Estimates for ideal, clean interfaces

Calculations on P42/mnm IrO2(100) on Fd-3m C(110) with ML-predicted r2SCAN+rVV10 (remark: this method failed a lab check: work of separation) yield an ideal work of separation of 3.99 J m-2.
Calculations on VH2(111) on RbI(100) with ML-predicted r2SCAN+rVV10 (remark: this method failed a lab check: work of separation) yield an ideal work of separation of 0.24 J m-2.
With ML-predicted r2SCAN+rVV10, we obtain for the Ir(111)/NbSi2(0001) interface (remark: this method has passed no lab check, and failed one on pairs that react) an ideal work of separation of 4.84 J m-2.
With ML-predicted r2SCAN+rVV10, we obtain for Fm-3m Co2FeAl(100) on Cmcm V2B3(010) an ideal work of separation of 4.79 J m-2.
With ML-predicted r2SCAN+rVV10, we obtain for the Zr(0001)/corundum-structured Al2O3(11−20) interface (remark: this method failed a lab check: a work of adhesion's change between two substrates) an ideal work of separation of 2.28 J m-2.
Calculations on Pm-3m Ni3Si(111) on Pm-3m HoRh(100) with ML-predicted r2SCAN+rVV10 yield an ideal work of separation of 3.85 J m-2.
With ML-predicted r2SCAN+rVV10, we obtain for TiSi2(010) (Cmcm) on Ni(111) an ideal work of separation of 4.56 J m-2.
Calculations on YPd3(111) on Ti3InN(110) with ML-predicted r2SCAN+rVV10 yield an ideal work of separation of 3.47 J m-2.
Calculations on KO(110) on cubic C(100) with ML-predicted r2SCAN+rVV10 yield an ideal work of separation of 0.94 J m-2.
With ML-predicted r2SCAN+rVV10, we obtain for FeSn(0001) on RbHgF3(110) (remark: this method failed a lab check: work of separation) an ideal work of separation of 1.88 J m-2.
Calculations on I4/m Nb4N5(001) on Fm-3m PbSe(100) with ML-predicted r2SCAN+rVV10 (remark: this method failed a lab check: work of separation) yield an ideal work of separation of 0.9 J m-2.
With ML-predicted r2SCAN+rVV10, we obtain for Ag(110) on RuAl(111) an ideal work of separation of 2.86 J m-2.
With ML-predicted r2SCAN+rVV10, we obtain for PdCu3(100) on Rb2SnCl6(111) (remark: this method failed a lab check: work of separation) an ideal work of separation of 1.04 J m-2.
With ML-predicted r2SCAN+rVV10, we obtain for Cu2ZnGeTe4(001) on CsBr(100) an ideal work of separation of 0.3 J m-2.
Calculations on ScAuSn(110) on LaGaO3(001) with ML-predicted r2SCAN+rVV10 yield an ideal work of separation of 1.63 J m-2.
With ML-predicted r2SCAN+rVV10, we obtain for tetragonal ZrO2(001) on Lu2WO6(101) an ideal work of separation of 3.03 J m-2.
Calculations on ThOS(001) on NdSe2(100) with ML-predicted r2SCAN+rVV10 yield an ideal work of separation of 0.41 J m-2.
With ML-predicted r2SCAN+rVV10, we obtain for CuSe2(010) on Nb2C(100) an ideal work of separation of 3.72 J m-2.
Calculations on Ni2B(110) on AgBr(111) with ML-predicted r2SCAN+rVV10 (remark: this method failed a lab check: work of separation) yield an ideal work of separation of 1.74 J m-2.
Calculations on CdTe(110) on HfGeO4(001) with ML-predicted r2SCAN+rVV10 yield an ideal work of separation of 0.28 J m-2.
With ML-predicted r2SCAN+rVV10, we obtain for NdGa2(10-12) on NiSb(10-11) an ideal work of separation of 2.58 J m-2.
With ML-predicted r2SCAN+rVV10, we obtain for Pt3Ge2(100) on Cs2TeBr6(111) (remark: this method failed a lab check: work of separation) an ideal work of separation of 0.6 J m-2.
Calculations on HfW2(110) on YPt2(110) with ML-predicted r2SCAN+rVV10 yield an ideal work of separation of 5.07 J m-2.
With ML-predicted r2SCAN+rVV10, we obtain for Ti3Al(0001) on BaCu2O2(100) (remark: this method failed a lab check: work of separation) an ideal work of separation of 2.64 J m-2.
With ML-predicted r2SCAN+rVV10, we obtain for Ta5N6(10-10) on Ta3Al2C(100) an ideal work of separation of 4.15 J m-2.
With ML-predicted r2SCAN+rVV10, we obtain for R-3m Ba3V2O8(0001) on P63/mmc AgCoO2(0001) an ideal work of separation of 1.27 J m-2.
With ML-predicted r2SCAN+rVV10, we obtain for Ibam Ba2ZnAs2(010) on P42/mnm SnO2(110) an ideal work of separation of 1.32 J m-2.
With ML-predicted r2SCAN+rVV10, we obtain for R-3c LaAlO3(0001) on R-3m MgB9N(0001) an ideal work of separation of 1.76 J m-2.
With ML-predicted r2SCAN+rVV10, we obtain for ZnAl2Se4(100) on Cu2HgGeS4(001) an ideal work of separation of 0.28 J m-2.
With ML-predicted r2SCAN+rVV10, we obtain for Cmcm LaRh(010) on C2/m TaAs2(20-1) an ideal work of separation of 1.96 J m-2.
Calculations on Ta(110) on LiTl(100) with ML-predicted r2SCAN+rVV10 yield an ideal work of separation of 2.32 J m-2.
With ML-predicted r2SCAN+rVV10, we obtain for Pm-3m Pd3Sn(111) on Pm-3m CoAl(100) an ideal work of separation of 3.89 J m-2.